Estimated by a model fitted to DFT

Formula, Space group, System, Theory, Remark, Result
β-Si3N4, -, substitutional boron on the silicon sublattice paired with carbon substituting for nitrogen, ML-HSE06, shallow levels aren't counted, position of the -1/-2 level above the VBM 3.25 eV
monoclinic HfO2, P21/c, complex of B substituting for Hf and F on the O site, ML-predicted HSE06, shallow levels aren't counted, -1/-2 charge-state transition energy above the VBM 5.17 eV
α-quartz SiO2, -, As on O's site next to Fe on Si's site, surrogate HSE06, shallow levels aren't counted, position of the 0/-1 level above the VBM 4.21 eV
alpha-Al2O3, R-3c, calcium replacing an aluminum atom paired with substitutional tantalum on the aluminum sublattice, ML-predicted HSE06, shallow levels aren't counted, thermodynamic -2/-3 level above the valence band 7.84 eV
HfZrO4, Pc, "Mg on Hf's site next to interstitial Mn, an ordered alloy", ML-predicted HSE06, shallow levels aren't counted, position of the -2/-3 level above the VBM 4.99 eV
zinc-blende SiGe, -, "palladium in place of one germanium atom next to an oxygen interstitial, an ordered alloy", ML-HSE06, shallow levels aren't counted, (0/-1) level measured from the valence band maximum 0.64 eV
wurtzite AlN, -, C_N substitutional defect and As substituting for N on neighbouring sites, surrogate HSE06, shallow levels aren't counted, ε(+3/+2) above the valence band maximum 0.58 eV
4H-SiC, P63mc, Cu on C's site next to Si on C's site, surrogate HSE06, shallow levels aren't counted, "+1/0 level, VBM-referenced 0.98 eV"
bixbyite In2O3, -, Ni_In-Y_In pair, ML-HSE06, shallow levels aren't counted, ε(+1/0) above the valence band maximum 0.82 eV
cubic C, "Fd-3m, No. 227", substitutional Sn dopant paired with a substitutional vanadium dopant, ML-predicted hybrid DFT (HSE06), shallow levels aren't counted, (+/0) donor level above the valence band 2.69 eV
Si2N2O, Cmc21, phosphorus on the silicon site beside barium replacing a silicon atom, ML-estimated HSE06, shallow levels aren't counted, transition level above valence band (0/-1) 2.13 eV
cubic GaAs, -, Br on As's site next to interstitial Li, ML-estimated HSE06, shallow levels aren't counted, +3/+1 level relative to the VBM 0.66 eV